{"formula": "Cr2Hf3Se8", "sg": "P-1, triclinic", "xc": "ML-DFT (r2SCAN)", "g(EF) [per eV per atom]": 0.25}